| crystal | symmetry | system | theory | ionization potential [eV] |
|---|---|---|---|---|
| Sr3La2N4 | Pnna | (001) surface | ML-r²SCAN+rVV10 | 2.00 |
| orthorhombic RbPtTaO5 | No. 62 | (010) facet | ML-r²SCAN | 3.33 |
| rhombohedral K6LiSc14Sb7S14 | No. 148 | (10-14) facet | ML-r²SCAN+rVV10 | 3.72 |
| PbBi2Te2Se2 | R-3m | (01-18) surface | ML-r²SCAN+rVV10 | 5.00 |
| monoclinic CsTl5O8 | No. 12 | (31-1) facet | ML-r²SCAN+rVV10 | 5.87 |
| triclinic Rb8Li4Hf3O12 | No. 2 | (101) facet | ML-r²SCAN | 3.40 |
| orthorhombic NaPbBiSe3 | No. 44 | (152) facet | ML-r²SCAN | 4.88 |
| orthorhombic ScBO2Se | No. 36 | (001) facet | ML-r²SCAN+U | 6.30 |
| triclinic Ge7Si25 | No. 1 | (100) facet | ML-r²SCAN | 5.02 |
| rhombohedral BiGaS3 | No. 148 | (0001) facet | ML-r²SCAN+rVV10 | 6.22 |
| BaMgTe2 | C2/c | (010) surface | ML-r²SCAN+rVV10 | 4.80 |
| trigonal NaScMo2O8 | No. 164 | (10-12) facet | ML-r²SCAN+rVV10 | 7.87 |
| TiSnO4 | P2/c | (11-1) surface | ML-r²SCAN | 7.56 |
| monoclinic C12H18N2O2 | No. 15 | (100) facet | ML-r²SCAN+rVV10 | 5.06 |
| monoclinic Sc2OS2 | No. 12 | (100) facet | ML-r²SCAN+D4 | 6.29 |
| orthorhombic MnCe2O5 | No. 63 | (010) facet | ML-r²SCAN | 4.73 |